compound & space group & system & theory & remark & result \\
\hline
bilayer Bi & - & - & ML-r2SCAN+rVV10 & this method failed a lab check & ideal work of separation 0.374 J/m2 \\
AlSb/Al$_{0.125}$Ga$_{0.875}$As$_{0.875}$Sb$_{0.125}$ heterojunction, coherently strained to (001)-oriented AlAs$_{0.8125}$Sb$_{0.1875}$ & - & - & ML-HSE06 + SOC & this method failed a lab check & valence-band edge of AlSb above that of Al$_{0.125}$Ga$_{0.875}$As$_{0.875}$Sb$_{0.125}$ 0.46 eV \\
Sr3Si3Ag2Au & I-4m2 & (102) surface & an ML model of the study of adsorption in HSE06 (starting from r2SCAN+rVV10's structures) & - & HSE06 adsorption energy of CO -0.88 eV \\
P6$_3$/mmc TiSe(10$\bar{1}$0)/Pnma PdGe(101) stack & - & - & ML-r2SCAN+rVV10 & this method failed a lab check & work of separation W$_{sep}$ 1.52 J/m2 \\
Co$_5$SiC$_2$ & #140 & Va$_\text{Co}$ migration, path: the easiest & ML-r2SCAN on a learned potential's paths & - & activation energy for migration 1.59 eV \\
P$\bar{6}$2m SrAs(10$\bar{1}$0)/Pnma SrCO$_3$(100) stack & - & - & ML-r2SCAN+rVV10 & this method failed a lab check & work of separation W$_{sep}$ 0.96 J/m2 \\
tin & #141 & single phosphorus impurity atom & ML-r2SCAN & - & solution energy E$_{sol}$ (elemental solute reference) 0.60 eV \\
SrAg2GaSn & I4mm & (112) surface & ML-r2SCAN & - & WF 3.87 eV \\